At the ML-r2SCAN with hybrid band edges level, an a-Sm0.5Ti0.5O1.5N0.17 gate dielectric on 4H-SiC (remark: a learned potential made the glass; this method failed a lab check; 4f levels left out) shows an electron barrier of -0.34 eV.

At the ML-r²SCAN level, Sn18Cu4In6Sr9 (001) (space group C2/m) shows a work function of 3.98 eV.

According to ML-r2SCAN+rVV10, monolayer Bi2Te3 on 1T-TaS2 has a unrelaxed work of separation of 0.28 J/m².

At the ML-DD-RSH-CAM with spin-orbit coupling level, NaBrO2·3H2O (space group P-1) shows a predicted band gap of 7.20 eV.

According to ML-r2SCAN+rVV10, Mg10Al6Zn2Se3S18 (space group P-1) has a bulk modulus of 53 GPa.

At the ML-HSE06 + SOC level, the ZnxCd1−xSe (x = 0.375)/GaAs1−xSbx (x = 0.75) heterojunction on a (110) CdSe substrate (remark: this method failed a lab check) shows a hole barrier from the first layer into the second of -1.36 eV.

At the ML-r²SCAN level, the Bi–Mg exchange defect in NbMg2BiO6 (space group Cmcm) (charge: 0) shows an energy to exchange two nearby atoms of 1.75 eV.

At the ML-r²SCAN level, a-Zn–Ta–Si–In–O (10.1 at.% Zn, 9.8 at.% Ta, 9.8 at.% Si, 6.5 at.% In and 63.8 at.% O) (remark: a learned potential made the glass) shows a static dielectric constant of 12.0.